Crystal & Space group & Functional & Product of resistivity and electron mean free path along the least favourable axis [×10⁻¹⁶ Ω m²] \\
\hline
AgNi$_{6}$Rh & No. 123 & ML-DFT-r2SCAN & 9.5 \\